Estimates, from a fitted model

Each compound, then its ML-estimated enthalpy of formation from the elements [eV/at.]
LuGa$_{13}$ intermetallic: -0.18
RbHCl$_{2}$: -1.54
P-6 DyTlF4: -3.45
LuPt intermetallic: -1.18
NaGa(SO$_{4}$)$_{2}$: -1.84
Y$_{2}$Se$_{3}$ (yttrium sesquiselenide): -2.14
lanthanum hafnium oxide (La$_{3}$HfO$_{7}$): -3.85
indium tin selenide (In$_{2}$Sn$_{3}$Se$_{6}$): -0.49
dysprosium ruthenium silicide (DyRuSi$_{4}$): -0.59
SrV$_{4}$ intermetallic: 0.17
Zn(FeCl$_{4}$)Cl: -1.19
RuN4: 0.58
NaWO4: -2.16
Sn$_{2}$W intermetallic: 0.10
Pm-3m NbCu: 0.02
HfAl$_{2.6}$Zn$_{0.4}$ intermetallic: -0.42
ScFe intermetallic: -0.16
copper palladium oxide (Cu$_{2}$PdO$_{4}$): -0.61
NdPb6ClO7: -1.61
LaSn2: -0.72
PrSn2: -0.73
EuAgF4: -3.09
NaFeH4: -0.13
VCuH$_{3}$O$_{5}$: -1.46